Surrogate-model predictions

Calculations on the Li_Al substitutional defect directly beside one Cl atom in place of a host O atom in α-Al2O3 with estimated HSE06 (remark: shallow levels aren't counted) yield a location of ε(0/-1) above the valence band edge of 1.36 eV.
With surrogate r2SCAN, we obtain for interstitial Co [0] in GeO2 (α-quartz) an activation energy for migration of 0.4 eV.
Calculations on In on Zr's site next to Sr on Zr's site in monoclinic ZrO2 in P21/c with ML-predicted HSE06 yield a binding energy (positive if they attract) (between neutral defects) of 0.85 eV.
Calculations on the nearest-neighbour configuration of the Cu interstitial and F on the O sublattice in HfO2 in Pca21 with ML-predicted HSE06 (remark: shallow levels aren't counted) yield a transition level for 0/-2 relative to the VBM of 5.25 eV.
With surrogate HSE06, we obtain for Ga substituting for Si directly beside Ti at a site normally held by Hf in zircon-type HfSiO4 (remark: shallow levels aren't counted) a transition level below conduction band (-2/-3) of 0.48 eV.
Calculations on the nearest-neighbour configuration of a single C atom replacing O and O on the Ga sublattice in beta-Ga2O3 with surrogate HSE06 yield a stabilization energy of the pair in C_O(+2) + O_Ga(+1) → C_O–O_Ga(+3) of 5.21 eV.
With ML-estimated r2SCAN, we obtain for the Zr_Si-V_Si pair carrying total charge +1 in SiC in P63mc (4H) a migration enthalpy of 5.46 eV.
Calculations on an iron atom occupying a tin site next to sulfur substituting for oxygen in alpha-SnO in P4/nmm with ML-HSE06 yield a binding energy (positive if they attract) (Fermi level at mid-gap) of 0.09 eV.
With ML-HSE06, we obtain for La on Ca's site next to interstitial Co in CaF2 in Fm-3m a charge-conserving binding energy for La_Ca(+1) + Co_i(-1) → La_Ca–Co_i(0) of 0.99 eV.
With ML-HSE06, we obtain for Sc substituting for Hf as a nearest neighbour of one Sc atom in place of a host Zr atom in Hf0.5Zr0.5O2 in hafnia's polar orthorhombic form, with Hf and Zr in alternate (001) planes a binding energy for Sc_Hf(0) + Sc_Zr(0) → Sc_Hf–Sc_Zr(0) of 0.86 eV.
Calculations on oxygen in place of one phosphorus atom beside a molybdenum atom occupying an indium site in zinc-blende InP with estimated HSE06 yield a pair binding energy for a Fermi level at the valence band's top of -0.5 eV.
With ML-predicted HSE06, we obtain for C occupying one Si site and the P_N substitutional defect on neighbouring sites in β-Si3N4 (remark: shallow levels aren't counted) a +3/+2 level, VBM-referenced of 0.19 eV.